Every entry in this file is a machine-learned estimate of what the listed functional would return, not a calculated or measured result. Some random noise has been added.

Note that the ML-estimated DFT-r2SCAN interfacial work of separation (both surfaces relaxed, impurity retained by the one that binds it more strongly) for Rh(001)/orthorhombic perovskite-structured LaScO₃(100) with 3.3e14 atoms/cm² of H between film and substrate (remark: not checked against measurements) is 1.6 J/m2.
System: interstitial Cr held at the Sn4V complex in Si-I (remark: all defects neutral); functional: ML-estimated DFT-HSE06; incremental interstitial binding energy: 1.7 eV.
For an interstitial Au atom held at a vacancy decorated with one S on adjacent substitutional sites in diamond-cubic germanium, ML-estimated DFT-HSE06 gives the trap binding energy (last interstitial only, all species neutral, positive if trapped) as 3.96 eV.
Within the ML-estimated DFT-r2SCAN approximation, the work of separation after relaxation for the NiAl(110)/ζ-Fe2N-structured V₂C(111) junction incorporating a sheet density of 3.0e14 F atoms per cm² (remark: not checked against measurements) takes the value 1.1 J/m2.
If ML-estimated DFT-HSE06 is used for a complex of substitutional Se and substitutional O in diamond cubic silicon (Fd-3m), the resulting association energy (positive means attraction) for neutral pair from neutral constituents is 2.3 eV.
If you need the association energy for neutral pair from neutral constituents (energy cost of separating the pair) for a Ta–Sb defect pair (Ta_i–Sb_O) in anatase (TiO2), ML-estimated DFT-HSE06 gives about 1.65 eV.
Checked the ML-estimated r²SCAN+rVV10 film-substrate work of separation (including relaxation, with the impurity remaining on the surface where it is more stable) for Pt(111)/O-terminated delafossite-structured PtCoO₂(0001) with 8.3e14 H atoms per square centimetre between film and substrate (remark: this method has passed no lab check, and failed one on pairs that react) and got about 1.48 J/m2.
For a system consisting of a defect pair of Hf on a lattice site and O in an interstitial position in diamond-cubic Ge, the ML-estimated DFT-HSE06 binding energy (positive if they attract) (between neutral defects) is 2.2 eV.
We consider the (B_W + Ba_W) complex in 2H-tungsten diselenide, for which the ML-estimated DFT-HSE06 binding energy of the complex for neutral pair from neutral constituents (energy released on pairing) is about 1.4 eV.
Note on one Pd atom in an interstitial position in the interfacial region of WB (relaxed from COD 9008954)/Si(110) (remark: an idealized interface): interfacial dopant segregation energy with ML-estimated DFT-r2SCAN is -1.5 eV.
Result for an interstitial Pd atom at the Si(001) face beneath a layer of SiO₁.₂₂N₀.₅₂ (remark: an idealized interface; a learned potential made the glass), ML-estimated DFT-r2SCAN level, interfacial dopant segregation energy: -0.29 eV.
ML-estimated DFT-r2SCAN | a single Nb interstitial at the interface between PdSi and SiGe(110) (remark: an idealized interface) | dopant segregation energy | about -1.9 eV
